Estimated by a model fitted to DFT

## I4/mcm Co2B(101) on Pm-3m NiAl(110)
ML-estimated r²SCAN+rVV10 results
work of separation per unit area: 4.1 J m-2

## TiO (20$\bar{1}$) (C2/m)/ScAuSn (100) (F$\bar{4}$3m) stack
ML-estimated r²SCAN+rVV10 results
remark: this method failed a lab check: work of separation
work of separation per unit area: 2.1 J m-2

## RuO$_2$ (100) (P4$_2$/mnm)/Nb$_2$GaC (0001) (P6$_3$/mmc) stack
ML-estimated r²SCAN+rVV10 results
work of separation per unit area: 5 J m-2

## BaMg$_2$P$_2$ (10$\bar{1}$1) (P$\bar{3}$m1)/AlInN$_2$ (110) (Pmc2$_1$) [wurtzite (10-10)] stack
ML-estimated r²SCAN+rVV10 results
work of separation per unit area: 1.4 J m-2

## P6/mmm YB2(11-20) on I-4 Ni3P(101)
ML-estimated r²SCAN+rVV10 results
work of separation per unit area: 3.5 J m-2

## Ir (100) (Fm$\bar{3}$m)/ThTe (111) (Pm$\bar{3}$m) stack
ML-estimated r²SCAN+rVV10 results
work of separation per unit area: 4.2 J m-2

## Cmce CoGe2(110) on P63/mmc GaS(0001)
ML-estimated r²SCAN+rVV10 results
remark: this method failed a lab check: work of separation
work of separation per unit area: 0.6 J m-2

## HfN (100) (Fm$\bar{3}$m)/MgB$_2$ (10$\bar{1}$1) (P6/mmm) stack
ML-estimated r²SCAN+rVV10 results
work of separation per unit area: 2.1 J m-2